Machine-learning estimates, not calculations

formula, symmetry, system, method, remark, result
ZnTe, F-43m, "Ta migration by the interstitial mechanism, zinc-blende, charge +3", ML-estimated hybrid DFT (HSE06), -, migration barrier 1.51 eV
cubic zinc(II) selenide, -, Ge_Zn–K_i complex, estimated hybrid DFT (HSE06), shallow levels aren't counted, (+3/+1) charge transition level above the VBM 0.94 eV
α-aluminium oxide, -, Fe_Al–Ti_Al complex, ML-predicted hybrid DFT (HSE06), shallow levels aren't counted, (−2/−3) charge transition level above the VBM 7.8 eV
HfO2, Pca21, F on O's site next to interstitial N, surrogate hybrid DFT (HSE06), -, Eb (> 0 is attractive) for (F_O–N_i)⁻² formed from F_O⁻¹ + N_i⁻¹ 0.93 eV
bixbyite In2O3, Ia-3, Sr on In's site next to Ti on In's site, estimated hybrid DFT (HSE06), shallow levels aren't counted, (+1/0) charge transition level above the VBM 0.39 eV
bixbyite scandium(III) oxide, #206, "vacancy-mediated I diffusion on the O sublattice, singly positive", surrogate DFT (r2SCAN), -, migration barrier 3 eV
h-boron nitride, -, B_N–Lu_B complex, surrogate hybrid DFT (HSE06), -, "Eb (> 0 is attractive) for n-type limit, EF = Ec 0.87 eV"
cubic Y2O3, Ia-3, Sn on Y's site next to interstitial C, ML-estimated hybrid DFT (HSE06), -, Eb (> 0 is attractive) for neutral pair from neutral constituents 2.07 eV
2H-tungsten(IV) selenide, -, La_W–V_Se complex, estimated hybrid DFT (HSE06), -, Eb (> 0 is attractive) for (La_W–V_Se)⁰ formed from La_W⁰ + V_Se⁰ 1.22 eV
sinoite (disilicon dinitride oxide), -, Se_N–F_i complex, ML-hybrid DFT (HSE06), -, "Eb (> 0 is attractive) for p-type limit, EF = Ev 0.01 eV"
zircon-type hafnium orthosilicate, -, Al_Si–As_Hf complex, ML-hybrid DFT (HSE06), shallow levels aren't counted, (−2/−4) charge transition level above the VBM 6.21 eV
hafnium zirconate, #7, "Cd_Zr–O_i complex, chemically ordered alloy", surrogate hybrid DFT (HSE06), -, Eb (> 0 is attractive) for (Cd_Zr–O_i)⁺² formed from Cd_Zr⁰ + O_i⁺² 1.03 eV
indium gallium zinc oxide, #10, "Cd_Zn–Mn_i complex, chemically ordered alloy", surrogate hybrid DFT (HSE06), -, Eb (> 0 is attractive) for (Cd_Zn–Mn_i)⁺¹ formed from Cd_Zn⁰ + Mn_i⁺¹ 0.2 eV
monoclinic zirconium oxide, -, In_Zr–Ni_i complex, ML-predicted hybrid DFT (HSE06), -, Eb (> 0 is attractive) for (In_Zr–Ni_i)⁺² formed from In_Zr⁻¹ + Ni_i⁺³ 1.03 eV
beta-Ga2O3, C2/m, Lu on Ga's site next to interstitial O, ML-estimated hybrid DFT (HSE06), -, Eb (> 0 is attractive) for (Lu_Ga–O_i)⁰ formed from Lu_Ga⁰ + O_i⁰ 0.42 eV
cassiterite (stannic oxide), -, defect pair of Sn-site W and a vanadium interstitial defect, surrogate hybrid DFT (HSE06), -, Eb (> 0 is attractive) for (W_Sn–vanadium_i)⁺³ formed from W_Sn⁺¹ + vanadium_i⁺² -0.05 eV
cubic gallium(III) antimonide, -, Li_Ga–N_i complex, ML-estimated hybrid DFT (HSE06), -, Eb (> 0 is attractive) for (Li_Ga–N_i)⁻¹ formed from Li_Ga⁻² + N_i⁺¹ 0.92 eV
cubic indium(III) phosphide, #216, Cu_In–Ni_In complex, estimated hybrid DFT (HSE06), -, Eb (> 0 is attractive) for neutral pair from neutral constituents 0.42 eV
zinc-blende GaAs, F-43m, Al on Ga's site next to interstitial Cl, ML-estimated hybrid DFT (HSE06), shallow levels aren't counted, (+1/−1) charge transition level above the VBM 0.71 eV
wurtzite gallium(III) nitride, #186, In_Ga–Co_i complex, ML-estimated hybrid DFT (HSE06), -, Eb (> 0 is attractive) for (In_Ga–Co_i)⁺¹ formed from In_Ga⁰ + Co_i⁺¹ 0.05 eV
rutile germanium oxide, #136, "W hopping between interstitial positions, doubly positive", ML-DFT (r2SCAN), -, migration barrier 1.99 eV
B1 magnesia, -, Fe_Mg–V_Mg complex, ML-predicted hybrid DFT (HSE06), shallow levels aren't counted, (0/−1) charge transition level above the VBM 1.41 eV
bromellite (beryllia), -, Zr_Be–Na_i complex, estimated hybrid DFT (HSE06), -, Eb (> 0 is attractive) for (Zr_Be–Na_i)⁻² formed from Zr_Be⁻¹ + Na_i⁻¹ 2.57 eV
A-lanthanum(III) oxide, -, Cd_La–La_i complex, ML-estimated hybrid DFT (HSE06), -, Eb (> 0 is attractive) for (Cd_La–La_i)⁺² formed from Cd_La⁻¹ + La_i⁺³ 1.31 eV